## tetragonal CuAlS2(101) with a W(110) [Im-3m] overlayer, coincidence cell 2
ML-r²SCAN+rVV10 with HSE06 band edges results
remark: this method failed a lab check
EF − Ev at the interface: 1.6 eV

## orthorhombic Ca2SnO4(010) with an orthorhombic NiSi(001) overlayer
ML-r²SCAN+rVV10 with HSE06 band edges results
remark: this method failed a lab check
EF − Ev at the interface: 3.5 eV

## rhombohedral Ga2O3(10-11) with a rhombohedral HgIn(11-20) overlayer
ML-r²SCAN+rVV10 with HSE06 band edges results
remark: this method failed a lab check
EF − Ev at the interface: 3.9 eV

## hexagonal YCuO2(10-10) with a hexagonal Pt2B(0001) overlayer
ML-r²SCAN+rVV10 with HSE06 band edges results
remark: this method failed a lab check
EF − Ev at the interface: 1.7 eV

## hexagonal AlN(10-10) with a tetragonal ZrAl3(001) overlayer
ML-r²SCAN+rVV10 with HSE06 band edges results
remark: this method failed a lab check
EF − Ev at the interface: 3.2 eV

## cubic KH(100) with a hexagonal Ti5Si3(10-10) overlayer
ML-r²SCAN+rVV10 with HSE06 band edges results
remark: this method failed a lab check
EF − Ev at the interface: 4.0 eV

## cubic AlAs(110) with an orthorhombic FeAl6(001) overlayer
ML-r²SCAN+rVV10 with HSE06 band edges results
remark: this method failed a lab check
EF − Ev at the interface: 1.1 eV

## trigonal Te(10-10) with a tetragonal Pa(110) overlayer
ML-r²SCAN+rVV10 with HSE06 band edges results
remark: this method failed a lab check
EF − Ev at the interface: 0.1 eV

## cubic Co3O4(100) with a cubic Co2FeAl(100) overlayer
ML-r²SCAN+rVV10 with HSE06 band edges results
remark: this method failed a lab check
EF − Ev at the interface: 1.8 eV

## cubic SrZrO3(100) with an orthorhombic Cr3C(010) overlayer
ML-r²SCAN+rVV10 with HSE06 band edges results
remark: this method failed a lab check
EF − Ev at the interface: 3.7 eV

## rhombohedral LaAlO3(10-14) with a cubic Pd3Sn(110) overlayer
ML-r²SCAN+rVV10 with HSE06 band edges results
remark: this method failed a lab check
EF − Ev at the interface: 3.1 eV

## orthorhombic InGaN2(010) [wurtzite (10-10)] with a cubic Al(110) overlayer
ML-r²SCAN+rVV10 with HSE06 band edges results
remark: this method failed a lab check
EF − Ev at the interface: 1.7 eV

## trigonal SiO2(01-11) with a cubic Co2FeSi(111) overlayer
ML-r²SCAN+rVV10 with HSE06 band edges results
remark: this method failed a lab check
EF − Ev at the interface: 4.5 eV

## Pm-3m ScPd3(111) on Pm-3m ScF3(110)
ML-r²SCAN+rVV10 with HSE06 band edges results
remark: this method failed a lab check
EF − Ev at the interface: 6.6 eV

## rhombohedral TlBiS2(10-14) with a cubic V3Sn(110) overlayer, coincidence cell 2
ML-r²SCAN+rVV10 with HSE06 band edges results
remark: this method failed a lab check
EF − Ev at the interface: 0.6 eV

## orthorhombic Sr2In2O5(100) with an orthorhombic YSi(111) overlayer
ML-r²SCAN+rVV10 with HSE06 band edges results
remark: this method failed a lab check
EF − Ev at the interface: 2.2 eV

## tetragonal CuInTe2(001) with a cubic Nb(110) overlayer
ML-r²SCAN+rVV10 with HSE06 band edges results
remark: this method failed a lab check
EF − Ev at the interface: 0.2 eV

## orthorhombic SrY2O4(100) with a cubic RuAl(110) overlayer
ML-r²SCAN+rVV10 with HSE06 band edges results
remark: this method failed a lab check
EF − Ev at the interface: 2.7 eV

## Fm-3m Pt(110) on R-3m NaLuS2(0001)
ML-r²SCAN+rVV10 with HSE06 band edges results
remark: this method failed a lab check
EF − Ev at the interface: 1.6 eV

## cubic BeSe(110) with a cubic YSe(100) overlayer
ML-r²SCAN+rVV10 with HSE06 band edges results
remark: this method failed a lab check
EF − Ev at the interface: 2.5 eV

## 4H SiC(10-10) with a hexagonal Sc5Ge3(0001) overlayer
ML-r²SCAN+rVV10 with HSE06 band edges results
remark: this method failed a lab check
EF − Ev at the interface: 1.6 eV

## cubic ScN(100) with a cubic LaSb(100) overlayer
ML-r²SCAN+rVV10 with HSE06 band edges results
remark: this method failed a lab check
EF − Ev at the interface: 0.8 eV

## tetragonal Tb2O2Te(102) with a monoclinic TaS3(10-1) overlayer
ML-r²SCAN+rVV10 with HSE06 band edges results
remark: this method failed a lab check; 4f levels left out
EF − Ev at the interface: 0.1 eV

## tetragonal Si3Ge(112) [diamond structure (110)] with a cubic HfW2(100) overlayer
ML-r²SCAN+rVV10 with HSE06 band edges results
remark: this method failed a lab check
EF − Ev at the interface: 0.5 eV

## tetragonal CuPN2(100) with a cubic V(111) overlayer
ML-r²SCAN+rVV10 with HSE06 band edges results
remark: this method failed a lab check
EF − Ev at the interface: 1.4 eV

## tetragonal Cu2ZnGeS4(110) with a hexagonal Hf(0001) overlayer
ML-r²SCAN+rVV10 with HSE06 band edges results
remark: this method failed a lab check
EF − Ev at the interface: 1.0 eV

## cubic AlSb(100) with a cubic TaC(100) overlayer, coincidence cell 2
ML-r²SCAN+rVV10 with HSE06 band edges results
remark: this method failed a lab check
EF − Ev at the interface: 0.3 eV

## tetragonal Sr4As2O(001) with a cubic Pt(110) overlayer
ML-r²SCAN+rVV10 with HSE06 band edges results
remark: this method failed a lab check
EF − Ev at the interface: 1.1 eV

## orthorhombic CaCl2(010) with an orthorhombic Ru4Si3(010) overlayer
ML-r²SCAN+rVV10 with HSE06 band edges results
remark: this method failed a lab check
EF − Ev at the interface: 3.7 eV

## rhombohedral YOF(0001) with a cubic TmTl(100) overlayer
ML-r²SCAN+rVV10 with HSE06 band edges results
remark: this method failed a lab check; 4f levels left out
EF − Ev at the interface: 5.6 eV

## trigonal Mg3Nb6O11(01-12) with an orthorhombic Cr3C2(001) overlayer
ML-r²SCAN+rVV10 with HSE06 band edges results
remark: this method failed a lab check
EF − Ev at the interface: 0.7 eV

## tetragonal CaHI(001) with a tetragonal TiAl3(001) overlayer
ML-r²SCAN+rVV10 with HSE06 band edges results
remark: this method failed a lab check
EF − Ev at the interface: 3.2 eV